In place of calculations or measurements, all entries below give a machine-learned model's estimate of what the named method would yield. Some random noise has been added.

The value we adopt for the surrogate r²SCAN solute segregation energy (energy with the dopant at its preferred interface site less that with it in the semiconductor) of a single Nb interstitial at an interface site in the Sc₃Si₅/Si(001) stack (remark: an idealized interface) is -1.73 eV.
As for one W atom in an interstitial position at an interface site in the Ta₀.₇Ga₀.₃O₂.₂/Si(001) stack (remark: an idealized interface; a learned potential made the glass), the solute segregation energy (energy with the dopant at its preferred interface site less that with it in the semiconductor) with surrogate r²SCAN comes out at about 0.3 eV.
The surrogate r²SCAN value of the interface segregation energy for an interstitial Al atom at the interface of Si(111) with an overlayer of VGe₂ (remark: an idealized interface) is -3.14 eV.
Going by surrogate r²SCAN, the dopant segregation energy (best interface site relative to the semiconductor interior, negative if the interface is preferred) for an extra C atom between lattice sites at the interface that SiGe(001) forms with In (remark: an idealized interface) should be -2.09 eV.
At the surrogate r²SCAN level, the bulk-to-interface transfer energy (dopant energy at the best interface site minus that in the semiconductor) for the Ag interstitial sitting between the Nb₃Ge film and the Si(001) surface (remark: an idealized interface) is -2.19 eV.
Note on an extra Nb atom between lattice sites in the interfacial region of Cu/Ge(001) (remark: an idealized interface): segregation energy (best interface site versus semiconductor bulk, negative values favour pile-up) with surrogate r²SCAN is -2.1 eV.
The predicted energy of segregation (dopant at the optimal interface site minus dopant in the semiconductor) for an extra Au atom between lattice sites sitting between the Ta₂Si (CuAl2 type) film and the Si(001) surface (remark: an idealized interface), using surrogate r²SCAN, is about -2.2 eV.
As for substitutional B at the interface of Sc₀.₆La₀.₄O₁.₅ on Si(001) (remark: an idealized interface; a learned potential made the glass), the dopant segregation energy with surrogate r²SCAN comes out at about -0.4 eV.
